The numbers that follow are not calculations or measurements: all are machine-learned estimates of what the specified method would give. Some random noise has been added.

The cluster binding energy (isolated neutral vacancy and dopants minus the neutral cluster) for the N2Sb2V cluster in Si, according to estimated HSE06 hybrid DFT, is about 8.3 eV.
We consider N_Ge–Sb_Ge in diamond-cubic germanium, for which the estimated HSE06 hybrid DFT association energy for neutral defects (energy released on pairing) is 1.3 eV.
The entry for the Ru interstitial attached to a single Mg4V defect in elemental silicon-I records the estimated HSE06 hybrid DFT interstitial trapping energy (energy before capture minus energy after, neutral charge states throughout) as 2.8 eV.
For the E<sub>bind</sub> (energy cost of separating the pair) for neutral defects of a Ru interstitial defect adjacent to a B interstitial defect in zinc-blende Si<sub>0.5</sub>Ge<sub>0.5</sub> (ordered alloy), estimated HSE06 hybrid DFT yields about 2.2 eV.
Estimated HSE06 hybrid DFT | a complex of a substitutional cobalt impurity and a vanadium interstitial defect in α-Ge | binding energy E_b (positive means attraction) for neutral pair from neutral constituents | about 2.6 eV
Method: estimated HSE06 hybrid DFT; property: complex binding energy (positive = bound) for neutral pair from neutral constituents; structure: a defect pair of a substitutional Sr dopant and a substitutional Y dopant in Si; value: 2.29 eV.
Property: binding energy for neutral pair from neutral constituents (positive = bound); system: a defect pair of the Pd interstitial and the Pd interstitial in silicon-I; estimated HSE06 hybrid DFT value: 0.4 eV.
The estimated HSE06 hybrid DFT binding energy (isolated defects minus complex) for neutral defects for interstitial Co next to interstitial Fe in diamond cubic Si (Fd-3m) is 1.4 eV.
Estimated HSE06 hybrid DFT puts the capture energy (drop in energy on adding one neutral interstitial to the neutral cluster) for an interstitial Al atom bound to the vacancy-centred Bi3V cluster in diamond cubic Si (Fd-3m, no. 227) at 2.5 eV.
The estimated HSE06 hybrid DFT number for the binding energy (> 0 is attractive) for neutral defects of a Re_Ge-Cr_i pair in zinc-blende Si0.5Ge0.5 (No. 216, an ordered alloy) is 2.2 eV.
For substitutional Zr neighboring substitutional Zn in Ge (germanium), the binding energy Eb for neutral pair from neutral constituents (positive if bound) expected from estimated HSE06 hybrid DFT is 0.6 eV.
For the complex formed when a single Au interstitial joins a complex of one vacancy and three Bi on adjoining lattice sites in diamond-cubic Ge (Fd-3m) (remark: all defects neutral), the stepwise interstitial binding energy at the estimated HSE06 hybrid DFT level of theory is 2.12 eV.
For a nearest-neighbor P_Ge–Al_Ge pair in α-Ge, the pair binding energy for neutral pair from neutral constituents (positive if bound) expected from estimated HSE06 hybrid DFT is about 1.26 eV.
For reference, the estimated HSE06 hybrid DFT total binding energy (neutral cluster relative to all its separate neutral parts, positive if bound) for a monovacancy with three Sn and one Zn substituted in its first shell in α-Ge is 2.4 eV.
With exchange and correlation described by estimated HSE06 hybrid DFT, the binding energy of the added interstitial for the N interstitial trapped by a vacant site bordered by two Zn in substitutional positions in diamond cubic Si (Fd-3m) (remark: all defects neutral) is 4.06 eV.
For the interstitial trapping energy (energy before capture minus energy after, neutral charge states throughout) for a vacancy decorated with two S on adjacent substitutional sites in diamond cubic Si (Fd-3m) after capturing interstitial Fe, the estimated HSE06 hybrid DFT value is 2.49 eV.
Note on the defect in diamond-cubic germanium made by adding a single Ni interstitial to the Te3V cluster: attachment energy (one extra neutral interstitial joining a neutral cluster, positive if bound) with estimated HSE06 hybrid DFT is 2.1 eV.
